Estimated by a model fitted to DFT

- cubic ZrO₂(110) on top of AlGaAs₂(100) [zincblende (110)]: estimated r²SCAN+rVV10 interface separation energy 1.29 J m⁻²
- trigonal GeO₂(101̄1) on top of HfGeO₄(001): estimated r²SCAN+rVV10 interface separation energy 1.85 J m⁻²
- Mg(101̄0) on top of TiSi(210): estimated r²SCAN+rVV10 interface separation energy 1.89 J m⁻²
- Zr₂InN(0001) on top of TiSe(101̄0): estimated r²SCAN+rVV10 interface separation energy 2.51 J m⁻²
- Ibam SiS2(110) on R-3m YOF(01-12): estimated r²SCAN+rVV10 interface separation energy 0.2 J m⁻²
- MoSi₂(110) on top of Co₂Al₉(101): estimated r²SCAN+rVV10 interface separation energy 3.16 J m⁻²
- Mo₂B(001) on top of SrWO₄(001): estimated r²SCAN+rVV10 (remark: this method failed a lab check: work of separation) interface separation energy 1.61 J m⁻²
- Ti₂GaN(101̄0) on top of LiNbO₃(112̄0): estimated r²SCAN+rVV10 (remark: this method failed a lab check: work of separation) interface separation energy 1.66 J m⁻²
- Pd(100) on top of BeO(0001)A: estimated r²SCAN+rVV10 (remark: this method failed a lab check: work of separation) interface separation energy 1.57 J m⁻²
- C2/m BiSe2(10-1) on I4/mmm Sm2O2Te(101): estimated r²SCAN+rVV10 interface separation energy 0.99 J m⁻²
- Nb(100) on top of SiSe₂(010): estimated r²SCAN+rVV10 (remark: this method failed a lab check: work of separation) interface separation energy 2.53 J m⁻²
- Na₂PtO₂(010) on top of SnTe(100): estimated r²SCAN+rVV10 interface separation energy 0.71 J m⁻²
- YB₆(111) on top of RhTe(101̄0): estimated r²SCAN+rVV10 interface separation energy 0.65 J m⁻²
- MgAu(110) on top of NiSi(001): estimated r²SCAN+rVV10 interface separation energy 2.14 J m⁻²
- bcc W(110) on top of Na₃Sb(0001): estimated r²SCAN+rVV10 (remark: this method failed a lab check: work of separation) interface separation energy 1.12 J m⁻²
- Pnma Cr3C(011) on Fm-3m CdF2(110): estimated r²SCAN+rVV10 (remark: this method failed a lab check: work of separation) interface separation energy 2.22 J m⁻²
- Cmcm Nb2B3(010) on Pm-3m YAg(110): estimated r²SCAN+rVV10 interface separation energy 2.9 J m⁻²
- tetragonal MoO₂(101) on top of RbAgO(110): estimated r²SCAN+rVV10 (remark: this method failed a lab check: work of separation) interface separation energy 1.22 J m⁻²
- Imm2 Cu2SnTe3(101) on R-3 BaSnF6(11-20): estimated r²SCAN+rVV10 (remark: this method failed a lab check: work of separation) interface separation energy 0.28 J m⁻²
- RuO₂(110) on top of Ca₃BN₃(110): estimated r²SCAN+rVV10 (remark: this method failed a lab check: work of separation) interface separation energy 2.18 J m⁻²
- PdCu₃(110) on top of CoPt(100): estimated r²SCAN+rVV10 interface separation energy 4.49 J m⁻²
- I4/mmm In(001) on Cmcm YGe(111): estimated r²SCAN+rVV10 interface separation energy 1.28 J m⁻²
- P4/mmm MnPt(001) on Fm-3m MgSe(100): estimated r²SCAN+rVV10 (remark: this method failed a lab check: work of separation) interface separation energy 1.6 J m⁻²
- Fe(110) on top of Y₂BiO₂(101): estimated r²SCAN+rVV10 interface separation energy 1.76 J m⁻²
- PdHg(101) on top of NiPS₃(001): estimated r²SCAN+rVV10 (remark: this method failed a lab check: work of separation) interface separation energy 0.69 J m⁻²
- BiI₃(011̄2) on top of KNdS₂(0001): estimated r²SCAN+rVV10 interface separation energy 0.35 J m⁻²
- Nb₅Ge₃(110) on top of PdAs₂(110): estimated r²SCAN+rVV10 interface separation energy 3.33 J m⁻²
- Li₂PdO₂(001) on top of Th₃N₄(0001): estimated r²SCAN+rVV10 interface separation energy 1.25 J m⁻²
- AlB2-type YSi₂(101̄0) on top of TlAgTe(100): estimated r²SCAN+rVV10 (remark: this method failed a lab check: work of separation) interface separation energy 0.63 J m⁻²
- P6422 TaSi2(0001) on Pm-3m MgAg(111): estimated r²SCAN+rVV10 interface separation energy 2.47 J m⁻²
- orthorhombic perovskite-structured CaSnO₃(001)–Nb(110) interface: estimated r²SCAN+rVV10 (remark: this method failed a lab check: a work of adhesion's change between two substrates) work of interfacial separation per unit area 3.8 J m⁻²
- V₂AlC(0001) on top of GaSb(111)A: estimated r²SCAN+rVV10 (remark: this method failed a lab check: work of separation) interface separation energy 2.97 J m⁻²